| formula | method | remark | shift in threshold voltage [V] |
|---|---|---|---|
| amorphous SiO$_2$/HfO$_2$ with a mixed-oxide dipole layer (75% Lu, 25% Gd) | ML-r²SCAN | a learned potential made the glass; this method failed a lab check; the HfO2 is largely crystalline | -0.29 |
| amorphous SiO$_2$/HfO$_2$ with a mixed-oxide dipole layer (75% Sr, 25% Sn) | ML-r²SCAN | a learned potential made the glass; this method failed a lab check; the HfO2 is largely crystalline | -0.91 |
| amorphous SiO2/HfO2 with an oxide layer of 75% Cs and 25% V | ML-r²SCAN | a learned potential made the glass; this method failed a lab check; the HfO2 is largely crystalline | -1.72 |
| amorphous SiO2/HfO2 with an oxide layer of 75% Ag and 25% Ta | ML-r²SCAN | a learned potential made the glass; this method failed a lab check; the HfO2 is largely crystalline | -0.86 |
| amorphous SiO2/HfO2 with an oxide layer of 50% B and 50% Ca | ML-r²SCAN | a learned potential made the glass; this method failed a lab check; the HfO2 is largely crystalline | -0.60 |
| amorphous SiO$_2$/HfO$_2$ with a mixed-oxide dipole layer (50% La, 50% Yb) | ML-r²SCAN | a learned potential made the glass; this method failed a lab check; the HfO2 is largely crystalline | -0.47 |
| amorphous SiO2/HfO2 with an oxide layer of 75% Y and 25% Po | ML-r²SCAN | a learned potential made the glass; this method failed a lab check; the HfO2 is largely crystalline | -0.68 |
| amorphous SiO$_2$/HfO$_2$ with a mixed-oxide dipole layer (75% Tb, 25% Eu) | ML-r²SCAN | a learned potential made the glass; this method failed a lab check; the HfO2 is largely crystalline | -0.42 |
| amorphous SiO$_2$/HfO$_2$ with a mixed-oxide dipole layer (75% Ga, 25% Nb) | ML-r²SCAN | a learned potential made the glass; this method failed a lab check; the HfO2 is largely crystalline | 0.09 |
| amorphous SiO$_2$/HfO$_2$ with a mixed-oxide dipole layer (75% Ga, 25% B) | ML-r²SCAN | a learned potential made the glass; this method failed a lab check; the HfO2 is largely crystalline | 0.10 |
| amorphous SiO$_2$/HfO$_2$ with a mixed-oxide dipole layer (50% Al, 50% Lu) | ML-r²SCAN | a learned potential made the glass; this method failed a lab check; the HfO2 is largely crystalline | -0.09 |
| amorphous SiO2/HfO2 with an oxide layer of 75% Sn and 25% Ti | ML-r²SCAN | a learned potential made the glass; this method failed a lab check; the HfO2 is largely crystalline | -0.07 |